Neither calculated nor measured, every value below is a machine-learned model's estimate of what the named method would find. Some random noise has been added.

Evaluating the interfacial dopant segregation energy for Ga substituting for Si at the interface that Si(001) forms with Mo3Ge (A15) (remark: an idealized interface) with ML-estimated r²SCAN gives about -1.20 eV.
As for an extra Pd atom between lattice sites located at the Ge(001)/Rh (fcc) boundary (remark: an idealized interface), the interface segregation energy (lowest-energy interface site minus semiconductor bulk site) with ML-estimated r²SCAN comes out at -1.91 eV.
Modelling Te at a site normally held by Si at an interface site in the a-Ca0.8Ge0.2O1.2/SiGe(001) stack (remark: an idealized interface; a learned potential made the glass) with ML-estimated r²SCAN, one finds that the interface segregation energy is -0.6 eV.
The ML-estimated r²SCAN data give the segregation energy (energy change on moving the dopant from inside the semiconductor to its most stable interface site) for the a-Sc0.9Hf0.1O1.55/Si(001) heterointerface hosting the Ge-on-Si substitution (remark: an idealized interface; a learned potential made the glass) as -0.2 eV.
Turning to a single Cu interstitial placed at the a-Y2O3-on-Si(001) interface (remark: an idealized interface; a learned potential made the glass), the ML-estimated r²SCAN segregation energy (energy change on moving the dopant from inside the semiconductor to its most stable interface site) amounts to 0.1 eV.
Applied to a single W interstitial at the interface of Si(001) with an overlayer of Gd (remark: an idealized interface), ML-estimated r²SCAN gives the segregation energy per atom (most stable interface position minus a position inside the semiconductor) as -3.4 eV.
The table lists the ML-estimated r²SCAN dopant segregation energy (positive if the dopant prefers the semiconductor interior to every interface site) for one Be atom in place of a host Si atom located at the Si(001)/CaAl2 boundary (remark: an idealized interface) as about -1.7 eV.
The short answer is that the ML-estimated r²SCAN segregation energy (dopant energy at the best interface site minus that inside the semiconductor) for the H interstitial at the interface that Ge(001) forms with Mg (remark: an idealized interface) is about -1.3 eV.
The ML-estimated r²SCAN value of the segregation energy (final minus initial energy as the dopant leaves the semiconductor interior for the best interface site) for interstitial Al at the junction of Ni2B and Si(001) (remark: an idealized interface) is -1.9 eV.
With ML-estimated r²SCAN, the segregation energy (minimum dopant energy over interface sites minus its energy within the semiconductor) for interstitial S at the boundary between Si(001) and a film of a-Ba0.8La0.2O1.1 (remark: an idealized interface; a learned potential made the glass) is -1.8 eV.
